Au2AsTe2 homobilayer by ML-r²SCAN+rVV10 (remark: this method failed a lab check) -> work of separation 0.401 J/m²